Estimated by a model fitted to DFT

At the surrogate HSE06 level, N_Si bound to a nearest-neighbour Si vacancy [+2] in 4H-SiC shows a migration enthalpy of 7.11 eV.